Compound	Space group	Theory	Width of the hyperbolic region [eV]
Zr2N	Pmmn	ML-r²SCAN	0.00
Y2ZrSc4MnIn5Fe2	P4/mmm	ML-r²SCAN	0.00
orthorhombic ScNi5Au2	Pbam	ML-r²SCAN	0.00
monoclinic Ba2Sc6Ga	C2/m	ML-r²SCAN	0.00
CaPt4Y2	P42/mnm	ML-r²SCAN	0.00
tetragonal KV4O6	P4/mmm	ML-r²SCAN	0.10
YAl3Zn6Ag2	C2/m	ML-r²SCAN	0.00
tetragonal Ca4GaAs4	P42/nmc	ML-r2SCAN+rVV10	0.00
La3TmS4	Cmmm	ML-r²SCAN	0.00
monoclinic Pu5Ru2Sn5	C2/m	ML-r²SCAN	0.00
hexagonal Y3CuAl3Ge2	P-62m	ML-r²SCAN	0.00
tetragonal Ca4Sc5Sn	P4/mmm	ML-r²SCAN	0.00
Ti2VCu	P4/mmm	ML-r²SCAN	0.00
orthorhombic Ba2Au3Ge	Pmm2	ML-r²SCAN	0.00
orthorhombic Zr6Ga5Se	Cmmm	ML-r²SCAN	0.00
orthorhombic Hf5La6	Cmmm	ML-r²SCAN	0.00
monoclinic Pt5Pd	C2/m	ML-r²SCAN	0.00
tetragonal YBe2Sb2O4Se2	I4/mmm	ML-r2SCAN+rVV10	1.02
monoclinic Mn2Cu2Zn	C2/c	ML-r²SCAN	0.00
orthorhombic Fe2Au3In3	Pmmm	ML-r²SCAN	0.00
Sc2Ni6Ga	P-3m1	ML-r²SCAN	0.00
tetragonal Ir3Al	I4/mcm	ML-r²SCAN	0.00
tetragonal In3N2Au	P4/mmm	ML-r²SCAN	0.01
tetragonal Zr2SiAsTe2	P-4m2	ML-r²SCAN	0.33
Sc6CuNi9Ag2	P3m1	ML-r²SCAN	0.00
orthorhombic ScAl8Ag16Sn7	Amm2	ML-r²SCAN	0.00
tetragonal CeRuVO	P4/nmm	ML-r²SCAN	0.00
rhombohedral Ta2RuC	R3m	ML-r²SCAN	0.00
orthorhombic La2Hf2NbNi3S4	Cmm2	ML-r²SCAN	0.00
tetragonal YIr2Au	I4/mmm	ML-r²SCAN	0.00
trigonal SnLaGe2Rh2	P-3m1	ML-r²SCAN	0.00
orthorhombic MgPt2Ge	Cmcm	ML-r²SCAN	0.00